InAs(110)/Ti₃Cu₄ interface; ML-DFT-r2SCAN; interfacial energy -0.2 J m⁻²
amorphous Ga₂₅Bi₆Se₃₅S₃₄ (at.%); ML-r2SCAN with HSE06's shift (remark: a learned potential made the glass; this method failed a lab check); predicted Tauc gap energy E_T 1.7 eV
amorphous Co₆₂Zr₂₃W₁₅ (at.%); ML-DFT-r2SCAN (remark: a learned potential made the glass); volumetric mass density 10.1 g cm⁻³
BaPo(100) surface (Fm3̄m), from the bulk band edges; ML-r2SCAN+rVV10; ionization potential 4.5 eV